Read every value below as a machine-learned estimate of what the stated method would give, not as a calculation or measurement. Some random noise has been added.

The estimated HSE06 number for the binding energy (cost of moving the two defects far apart, all species neutral) of zinc-blende GaP with Sc on the Ga sublattice sitting right next to the C_i defect is 1.29 eV.
In the case of substitutional In on the Si site placed at the WGe2 (MoSi2 type)-on-Si(001) interface (remark: an idealized interface), the segregation energy (best interface site versus semiconductor bulk, negative values favour pile-up) from estimated r2SCAN is about -1.2 eV.
For interstitial Cu at the interface of Ti3Sb on Si(001) (remark: an idealized interface), the dopant segregation energy (positive if the dopant prefers the semiconductor interior to every interface site) expected from estimated r2SCAN is -1.7 eV.
Going by estimated r2SCAN, the best-site segregation energy (interface minus semiconductor interior) for an extra Zn atom between lattice sites at the SiGe(001) face beneath a layer of Y2In (remark: an idealized interface) should be -2.4 eV.
The predicted bulk-to-interface segregation energy for N at an interstitial site at the ReSi/Si(111) interface (remark: an idealized interface), using estimated r2SCAN, is -1.03 eV.
Within the estimated HSE06 approximation, the pair stabilization energy (energy saved by combining two neutral defects into a neutral complex) for the Bi_Se substitutional defect adjacent to one Pt atom adsorbed on the sheet in monolayer MoSe2 takes the value 1.34 eV.
Estimated segregation energy (minimum dopant energy over interface sites minus its energy within the semiconductor) for Co at an interstitial site at the buried interface of CoSi-covered SiGe(001) (remark: an idealized interface) (estimated r2SCAN): about -2.6 eV.
Method: estimated r2SCAN+rVV10; property: relaxed separation energy per unit area; structure: the Rh(111)/PdCoO2(01-12) (delafossite structure) interface after the addition of a sheet density of 1.5e14 F atoms per cm² (remark: this method has passed no lab check, and failed one on pairs that react); value: about 2.1 J/m².
The value we adopt for the estimated r2SCAN segregation energy (best interface site versus semiconductor bulk, negative values favour pile-up) of the Rh2Sn (relaxed from COD 1522864)/Si(111) heterointerface hosting the Ag_i defect (remark: an idealized interface) is about -2.26 eV.
Question: For an interface holding a sheet density of 1.2e15 P atoms per cm² between Pb(111) and AlF3(01-12) (rhombohedral trifluoride structure) (remark: not checked against measurements), what is the relaxed separation work (lower of the values for leaving the impurity on the film or on the substrate) in estimated r2SCAN? Answer: 0.3 J/m².
For the Au(111)-on-corundum-type Ga2O3(11-20) interface carrying Ti at 3.9 atoms per nm² (remark: not checked against measurements), the relaxed interfacial work of separation expected from estimated r2SCAN is 1.1 J/m².
In this work, the film-substrate work of separation (including relaxation, with the impurity remaining on the surface where it is more stable) for a layer of In(101) on a substrate of SrO(001) (rock salt structure) with Al impurities at 4.2e14 cm⁻² sandwiched between them (remark: this method failed a lab check: a work of adhesion's change between two substrates) at the estimated r2SCAN+rVV10 level is 1.1 J/m2.
For the H interstitial at the Zr5Ge3 (Mn5Si3 type)/SiGe(001) interface (remark: an idealized interface), we find the estimated r2SCAN segregation energy (dopant energy at the best interface site minus that inside the semiconductor) to be -1.48 eV.
As for Zn on the Si sublattice at the interface of Sb on SiGe(110) (remark: an idealized interface), the energy of segregation (dopant at the optimal interface site minus dopant in the semiconductor) with estimated r2SCAN comes out at about -0.8 eV.
The predicted pair dissociation energy (energy needed to split the neutral pair into isolated neutral defects) for the 1NN complex of the Sb_N substitutional defect with an extra Ti atom between lattice sites in β-Si3N4, using estimated HSE06, is -0.14 eV.
The estimated r2SCAN segregation energy for an interstitial Ta atom at the interface that SiGe(110) forms with Pt2Si (ThH2 type) (remark: an idealized interface) is -2.5 eV.
